Predictions of a model fitted to DFT for materials that may not exist (not calculations):

According to ML-r2SCAN meta-GGA, Li6Mg3Cu8S25 in Cc, No. 9 has a largest spin moment within a sphere of 0.45 μB.
According to ML-r²SCAN+U, NiBi2Br8 in C2/c, No. 15 has a largest spin moment within a sphere of 1.79 μB.
At the ML-r2SCAN meta-GGA level, Sr9PaFe4SnGe9 in P4/mmm shows a largest spin moment within a sphere of 2.86 μB.
At the ML-r2SCAN meta-GGA level, Al5Cr5Ag2S16 in R32, No. 155 shows a largest spin moment within a sphere of 2.75 μB.
At the ML-r2SCAN meta-GGA level, K5Co2N4Br in I4mm, No. 107 shows a largest spin moment within a sphere of 1.77 μB.
At the ML-r²SCAN+U+rVV10 level, C2H6MnO6 in P21/c, No. 14 shows a largest spin moment within a sphere of 4.30 μB.
At the ML-r²SCAN+U level, SnV4O9 in P-3m1, No. 164 shows a largest spin moment within a sphere of 1.37 μB.
At the ML-r2SCAN meta-GGA level, CaCo4Ti in P6/mmm, No. 191 shows a largest spin moment within a sphere of 1.75 μB.